Provenance: each value below was estimated by a machine-learned model emulating the named method, and none was calculated or measured. Some random noise has been added.

Using estimated HSE06, we find that the complex binding energy (sum of the two neutral formation energies minus that of the neutral pair) for the 1NN complex of a vacancy left by a missing O atom with the Pt_i defect in tetragonal SrTiO3 is 2.4 eV.
Within the estimated HSE06 approximation, the pair binding energy (neutral charge states, negative if unbound) for the Na adatom adjacent to an added Ti atom on top of the layer in monolayer WS2 takes the value 1.9 eV.
Entry for wurtzite ZnO with the B_i defect sitting right next to one Co atom in an interstitial position: estimated HSE06 pair stabilization energy (energy saved by combining two neutral defects into a neutral complex) = 1.85 eV.
If estimated HSE06 is used for the Ge_Sn substitutional defect and an extra Nb atom between lattice sites in adjacent positions in the litharge-type SnO lattice, the resulting pair dissociation energy (energy needed to split the neutral pair into isolated neutral defects) is about 0.99 eV.
The binding energy (cost of moving the two defects far apart, all species neutral) for the first-neighbour pair formed by the N interstitial and the O_Sb substitutional defect in zinc-blende GaSb, according to estimated HSE06, is 1.4 eV.
This section concerns a defect pair in SiC (F-43m) with Nb at an interstitial site next to a single Au interstitial, whose neutral-pair binding energy (positive when the pair is more stable than its separate neutral parts) in estimated HSE06 is 2.3 eV.
Here the defect-defect binding energy for the nearest-neighbour configuration of S substituting for N and the Cu interstitial in BN (F-43m) (remark: all defects neutral) is given by estimated HSE06 as 1.3 eV.
Modelling the first-neighbour pair formed by an interstitial Na atom and the Cu_Zn substitutional defect in zinc-blende ZnTe with estimated HSE06, one finds that the neutral-pair binding energy is 2.2 eV.
Based on estimated HSE06, the pair binding energy (energy of the isolated neutral defects minus that of the neutral pair) for zinc-blende ZnSe with a vacancy left by a missing Zn atom sitting right next to substitutional B on the Zn site is estimated at 2.6 eV.
What does estimated HSE06 give for the defect-pair binding energy (all species neutral, positive for attraction) of bulk 2H-WS2 containing the P-on-S substitution and the Zr_i defect as nearest neighbours? 2.01 eV.
The entry for an extra Mo atom between lattice sites as a nearest neighbour of Au at a site normally held by La in rhombohedral LaAlO3 records the estimated HSE06 binding energy (drop in energy from two distant neutral defects to one neutral pair) as about 6.9 eV.
